Values estimated by a neural network for real and hypothetical materials (not simulated directly)

When tetragonal Al2Cd9Ga in P4/mmm, #123 is calculated with ML-r²SCAN, the small-sphere absorption in water over the 700–1350 nm range is 0.97 μm²/μm³.

When BaGa3Bi4Au15 in Cmcm is calculated with ML-r²SCAN, the small-sphere absorption in water over the 700–1350 nm range is 3.39 μm²/μm³.